Output of a DFT surrogate for real and hypothetical materials (not simulated directly).

trigonal discandium carbide (0001)/scheelite-type SrZnF₄(001) interface
functional: ML-r²SCAN+rVV10 with HSE06 band edges
remark: this method failed a lab check
electron barrier: 0.8 eV

MoW deposited on a-HfO₂
functional: ML-DFT (r2SCAN)
remark: a learned potential made the glass; this method failed a lab check
effective work function: 3.9 eV

LiCdPS₄ [I4̄], (102) facet
functional: ML-DFT (r2SCAN)
surface energy: 0.3 J/m²

amorphous W73Ti22Ta5 oxide
functional: ML-DFT (r2SCAN)
remark: a learned potential made the glass
static dielectric constant: 14

CrAsO4 [Imma]
functional: ML-r²SCAN+U
remark: without LO-TO splitting
highest zone-center phonon: 939 cm⁻¹

amorphous hafnium aluminum zirconium silicon oxide (Hf₀.₆₃Al₀.₂₂Zr₀.₁Si₀.₀₅O₁.₈₉)
functional: ML-r²SCAN+rVV10
remark: a learned potential made the glass
Young's modulus: 147 GPa

Mn₇Ni [Im3̄m], (110) facet
functional: an ML model of the study of adsorption in HSE06 (starting from r²SCAN's structures)
adsorption energy of H by HSE06: -0.8 eV

Co₂CuO₄ [P4/ncc], diffusion of interstitial oxygen, ion charge: -2, path: the easiest
functional: ML-r²SCAN on a learned potential's paths
migration barrier: 0.7 eV

Mg5CdO6 [C2/m], interstitial H, in the growth that favours it most
functional: ML-r²SCAN with HSE06 band edges
remark: further charges may be stable
formation energy with Fermi level in mid gap: 1.7 eV

a-S-Sb-Si-Ge (37 at.% Sb, 13 at.% Si and 12 at.% Ge, balance S)
functional: ML-r²SCAN+D3
remark: a learned potential made the glass
formation energy: -0.2 eV/atom

amorphous silicon aluminum tin germanium oxide (Si₀.₄₁Al₀.₃₄Sn₀.₁₄Ge₀.₁₁O₁.₈₃)
functional: ML-r²SCAN+rVV10
remark: a learned potential made the glass
Young's modulus: 85 GPa

Sb₃BiSe₆ [P2₁/m]
functional: ML-r²SCAN+rVV10
hole mass: 0.9 m_e

ZrSi₁₅C₁₆ [P3m1]
functional: ML-DFT (r2SCAN)
estimated band gap: 1.8 eV

BaSr₄Al₂Co₃O₁₄ [P1̄]
functional: ML-DFT (r2SCAN)
mean linear thermal expansion at 300 K: 12 ppm/K

Bi₃Ti deposited on a-Al₂O₃
functional: ML-DFT (r2SCAN)
remark: a learned potential made the glass
unrelaxed work of separation: 0.3 J/m²

titanium nitride (001) on lanthanum hexaboride (111)
functional: ML-r²SCAN+rVV10
remark: this method failed a lab check
work of separation: 1.2 J/m²